Surrogate-model predictions

| Crystal | Method | Remark | Result |
|---|---|---|---|
| CsCl-type TbZn(100) covered by bcc K(100) | ML-r2SCAN+rVV10 | - | work of interfacial separation 0.77 J/m² |
| orthorhombic Ba2ZnSb2(110) covered by tetragonal ScPO4(100) | ML-r2SCAN+rVV10 | - | work of interfacial separation 0.51 J/m² |
| P-3m1 Sc2C(01-11) on P-3m1 SiTe2(0001) | ML-r2SCAN+rVV10 | - | work of interfacial separation 1.8 J/m² |
| orthorhombic MoP2(010) covered by tetragonal Fe2B(101) | ML-r2SCAN+rVV10 | - | work of interfacial separation 3.1 J/m² |
| CuAu(101) coating on Ga-terminated Ti2GaC(0001) | ML-r2SCAN+rVV10 | this method has passed no lab check, and failed one on pairs that react | work of separation (WoS) 2.65 J/m² |
| α-SnWO4(010) covered by rhombohedral MgPdF6(01-12) | ML-r2SCAN+rVV10 | - | work of interfacial separation 1.67 J/m² |
| Mn5Si3-type Y5Si3(0001) covered by 1T-PtTe2(0001) | ML-r2SCAN+rVV10 | - | work of interfacial separation 2.09 J/m² |
| orthorhombic LaScO3(001) covered by cubic CdTe(110) | ML-r2SCAN+rVV10 | - | work of interfacial separation 0.68 J/m² |